Estimated by a model fitted to DFT

hexagonal PtSb(10-11)/orthorhombic Pt2Ge3(201) by ML-predicted r²SCAN+rVV10 => work of separation 2.01 J m⁻²
cubic V3Sb(111)/tetragonal hafnium oxide (101) by ML-predicted r²SCAN+rVV10 (remark: this method failed a lab check: work of separation) => work of separation 2.11 J m⁻²
tantalum nitride (10-10) (P-62m)/cubic praseodymium hexaboride (111) by ML-predicted r²SCAN+rVV10 => work of separation 3.33 J m⁻²
Pm-3m Ti3AlN(110) on P4/nmm LaCuOS(102) by ML-predicted r²SCAN+rVV10 (remark: this method failed a lab check: work of separation) => work of separation 2.3 J m⁻²
P63mc ZnS(0001)A on P63/mmc SrCuAs(0001) by ML-predicted r²SCAN+rVV10 => work of separation 0.81 J m⁻²
Fm-3m ScB12(100) on Pnnm OsP2(010) by ML-predicted r²SCAN+rVV10 (remark: this method failed a lab check: work of separation) => work of separation 2.99 J m⁻²
Im-3m Mo(110) on Amm2 BaTiO3(010) by ML-predicted r²SCAN+rVV10 (remark: this method failed a lab check: work of separation) => work of separation 1.78 J m⁻²
P63/m Nb3Te4(10-10) on Pn-3m Ag2O(100) by ML-predicted r²SCAN+rVV10 (remark: this method failed a lab check: work of separation) => work of separation 2.25 J m⁻²
β-NaFeO2-type magnesium silicon nitride (100)–rhodium(111) interface by ML-predicted r²SCAN+rVV10 (remark: this method failed its lab check) => work of separation 2.61 J m⁻²
P42/mnm RuO2(110) on Pm-3m RbCaF3(110) by ML-predicted r²SCAN+rVV10 (remark: this method failed a lab check: work of separation) => work of separation 1.44 J m⁻²
bcc molybdenum(110)/hexagonal terbium(10-11) by ML-predicted r²SCAN+rVV10 => work of separation 3.23 J m⁻²
cubic zirconium carbide (100)/cubic scandium antimonide (100) by ML-predicted r²SCAN+rVV10 => work of separation 1.06 J m⁻²
bcc tungsten(100)/rhombohedral Ca2AsI(10-14) by ML-predicted r²SCAN+rVV10 (remark: this method failed a lab check: work of separation) => work of separation 1.63 J m⁻²
tetragonal dizirconium silicide (211)/orthorhombic ZrGeTe4(010) by ML-predicted r²SCAN+rVV10 (remark: this method failed a lab check: work of separation) => work of separation 1.36 J m⁻²
Fd-3m YNi2(111) on R-3 CaSnF6(01-12) by ML-predicted r²SCAN+rVV10 (remark: this method failed a lab check: work of separation) => work of separation 2.66 J m⁻²
kagome CoSn(10-10)/cubic PdCu3(100) by ML-predicted r²SCAN+rVV10 => work of separation 3.16 J m⁻²
WC-type molybdenum phosphide (10-10)/rhombohedral nickel(II) sulfide (11-20) by ML-predicted r²SCAN+rVV10 => work of separation 1.55 J m⁻²
orthorhombic hafnium pentatelluride (010)/hexagonal zinc(0001) by ML-predicted r²SCAN+rVV10 => work of separation 0.33 J m⁻²
rhombohedral NaErS2(0001)/cubic gallium arsenide (111)A by ML-predicted r²SCAN+rVV10 => work of separation 0.59 J m⁻²
orthorhombic LaRh(010)/rutile ruthenium dioxide (100) by ML-predicted r²SCAN+rVV10 => work of separation 3.13 J m⁻²
rhombohedral calcium hexafluoroplatinate (01-12)/trigonal BaMg2Bi2(0001) by ML-predicted r²SCAN+rVV10 => work of separation 1.08 J m⁻²
trigonal lanthanum oxysulfide (0001)/rhombohedral sodium lutetium sulfide (0001) by ML-predicted r²SCAN+rVV10 => work of separation 0.52 J m⁻²
tetragonal Cr5B3(101)/monoclinic alumina(100) by ML-predicted r²SCAN+rVV10 (remark: this method failed a lab check: work of separation) => work of separation 1.33 J m⁻²
tetragonal CuMnAs(100)/Td-TaIrTe4(001) by ML-predicted r²SCAN+rVV10 => work of separation 0.88 J m⁻²
W-terminated tungsten carbide-type tungsten carbide (0001)–ruthenium(0001) interface by ML-predicted r²SCAN+rVV10 (remark: this method has passed no lab check, and failed one on pairs that react) => work of separation 6.07 J m⁻²
cubic strontium sulfide (100)/hexagonal silicon nitride (10-10) by ML-predicted r²SCAN+rVV10 => work of separation 1.36 J m⁻²
cubic TmAu(110)/rhombohedral trinickel diselenide (01-12) by ML-predicted r²SCAN+rVV10 => work of separation 2.27 J m⁻²
fcc aluminum(100)/cubic iridium(111) by ML-predicted r²SCAN+rVV10 => work of separation 5.51 J m⁻²
tetragonal copper dialuminide (110)/cubic scandium trialuminide (110) by ML-predicted r²SCAN+rVV10 => work of separation 2.69 J m⁻²
rock-salt gadolinium antimonide (100)/hexagonal tantalum diboride (10-12) by ML-predicted r²SCAN+rVV10 => work of separation 2.49 J m⁻²
orthorhombic Ru2Si(001)/trigonal lanthanum oxyselenide (01-11) by ML-predicted r²SCAN+rVV10 (remark: this method failed a lab check: work of separation) => work of separation 1.23 J m⁻²
P63/mmc BaAgSb(11-20) on P212121 ZnO2H2(010) by ML-predicted r²SCAN+rVV10 => work of separation 1.26 J m⁻²